Learned estimates of DFT results for known or invented materials (not first-principles results).

We ran ML-r2SCAN+rVV10 on the (010) Mg2Cd2Te3Se surface (Cm, No. 8) and found that its IP is 5.9 eV.

When the (11-1) surface of BaMnI4 (P2/c) is calculated with ML-r²SCAN, the IP is 6.2 eV.

When the (10-10) surface of FeAl(BO3)2 (R32) is calculated with ML-r²SCAN, the IP is 7.4 eV.

When the (0001) rocksaline MgWN2 surface is calculated with ML-r2SCAN+rVV10, the IP is 3.7 eV.

We ran ML-r²SCAN on the (010) LaGaMgO4 surface (Pnma, No. 62) and found that its IP is 5.2 eV.

We ran ML-r2SCAN+rVV10 on the (0001) surface of Na6LiLa14As7S14 (R-3) and found that its IP is 3.4 eV.

We ran ML-r2SCAN+rVV10 on the (11-1) SbXeF7 surface (P21/c, No. 14) and found that its IP is 9.5 eV.

We ran ML-r²SCAN on the (110) surface of YMo2SbO9 (C2/c) and found that its IP is 7.4 eV.

We ran ML-r²SCAN on the (310) Ba3MgGe2O8 surface (C2/c, No. 15) and found that its IP is 5.7 eV.

We ran ML-r²SCAN on the (010) ZnFe2GeN4 surface (I212121, No. 24) and found that its IP is 4.9 eV.

When the (401) LiBe2BO4 surface (Pnma, No. 62) is calculated with ML-r2SCAN+U, the IP is 6.5 eV.

When the (11-20) LiCr3GeO7 surface (P63, No. 173) is calculated with ML-r²SCAN, the IP is 5.3 eV.

When the (001) SrTe3O10 surface (P21/c, No. 14) is calculated with ML-r²SCAN, the IP is 6.5 eV.

We ran ML-r²SCAN on the (10-10) surface of BaWSiN4 (P63) and found that its IP is 4.4 eV.

When the (001) CaLa2O4 surface (Pnma, No. 62) is calculated with ML-r2SCAN+rVV10, the IP is 5.5 eV.

We ran ML-r²SCAN on the (001) surface of InAlSnO4 (C2/m) and found that its IP is 5.4 eV.

When the (010) surface of Li2Cd3SiTe3O2S (Cm) is calculated with ML-r2SCAN+rVV10, the IP is 5.5 eV.

When the (01-1) surface of CaNi2(PO4)2 (P-1) is calculated with ML-r2SCAN+U, the IP is 7.1 eV.

When the (10-10) Li4Ca3Ti2N6 surface (P63, No. 173) is calculated with ML-r2SCAN+rVV10, the IP is 3.0 eV.

We ran ML-r²SCAN on the (20-1) surface of Ba16PtSn7O32 (C2/m) and found that its IP is 3.2 eV.

We ran ML-r²SCAN on the (13-1) surface of Cs8MgCd2Pb4Se (C2/m) and found that its IP is 2.0 eV.

We ran ML-r2SCAN+rVV10 on the (001) Na8Bi2Te surface (Immm, No. 71) and found that its IP is 2.8 eV.

When the (20-1) surface of SiC4N4H10 (C2/c) is calculated with ML-r²SCAN, the IP is 5.7 eV.

When the (102) CdZnSi2Sb4 surface (I-4, No. 82) is calculated with ML-r²SCAN, the IP is 4.9 eV.

When the (10-11) BaMg2N2 surface (P-3m1, No. 164) is calculated with ML-r²SCAN, the IP is 2.5 eV.

We ran ML-r²SCAN on the (11-20) Ni3Ta2O8 surface (R-3c, No. 167) and found that its IP is 6.6 eV.

When the (110) SnP2Li4 surface (Pna21, No. 33) is calculated with ML-r2SCAN+rVV10, the IP is 3.6 eV.

When the (10-1) Ag2Hg3Ga2Se2Cl6 surface (P-1, No. 2) is calculated with ML-r²SCAN, the IP is 6.4 eV.

We ran ML-r²SCAN on the (011) Sn2Ge3Os5Se5 surface (Pmn21, No. 31) and found that its IP is 4.8 eV.

When the (010) Au3BN4 surface (Cm, No. 8) is calculated with ML-r2SCAN+rVV10, the IP is 5.4 eV.

We ran ML-r2SCAN+rVV10 on the (001) Sr2CaW3Se8S4 surface (Pnma, No. 62) and found that its IP is 5.9 eV.

When the (130) Li2YAlH8 surface (Cmcm, No. 63) is calculated with ML-r²SCAN, the IP is 5.5 eV.